Estimated by a model fitted to DFT

| Crystal | Theory | Ideal work of separation [J m-2] |
|---|---|---|
| cubic ZrCoBi(100) covered by tetragonal Ca4As2O(001) | estimated r²SCAN+rVV10 | 1.67 |
| hexagonal InGaO3(0001) covered by orthorhombic P(010) | estimated r²SCAN+rVV10 | 0.28 |